Rough figures, taken from calculations and perturbed at random.

What does approximate HSE06 give for the metastable (0/+) defect level above the top of the valence band of strontium replacing hafnium neighboring a vacancy on the oxygen sublattice in baddeleyite-type hafnium oxide? 0.06 eV.
Here the metastable (+/2+) defect level above the top of the valence band for aluminum replacing gallium neighboring nitrogen replacing oxygen in monoclinic gallium oxide is given by approximate r²SCAN as about -0.7 eV.
The table lists the approximate r²SCAN unrelaxed interfacial separation energy per unit area for crystalline NbTi on amorphous HfO2 (remark: a learned potential made the glass) as about 3.29 J/m².
The predicted E_bind (neutral pair from neutral constituents, isolated defects minus complex) for fluorine replacing oxygen neighboring indium replacing zinc in B4 zinc oxide, using approximate HSE06, is about -0.50 eV.
Our approximate r²SCAN with HSE06 band edges estimate of the Schottky barrier height for holes for the TaC/Ge(001) interface (remark: this method failed its lab check) is 0.56 eV.
Method: approximate HSE06; property: ΔE_seg (bulk Ge → interface); structure: the Na interstitial at the interface between GaAs and the Ge(110) substrate (1.46 × 10¹⁴ atoms per square centimeter); value: -0.1 eV.
For the Pt(Mo) alloy at 700 K, the approximate r²SCAN ΔG_seg (bulk → GB) is about 0.0 eV.
According to approximate r²SCAN, the energy difference ΔE (Ga site in the bulk-like region of GaN minus main interfacial site) for Cd in place of Al or Ga at the interface of Al0.25Ga0.75N on GaN(0001) (2.85×10¹⁴ per cm²) equals about -0.01 eV.
For the hole barrier from In2Se3-oct into WTeS of a bilayer with WTeS on top of In2Se3-oct (remark: this method failed a lab check: barrier for holes), approximate r²SCAN+rVV10 with HSE06 band edges yields -1.26 eV.
The unrelaxed interfacial separation energy per unit area for a crystalline Zr3ScC4/HfO2 stack (remark: a learned potential made the glass), according to approximate r²SCAN, is about 3.20 J/m².
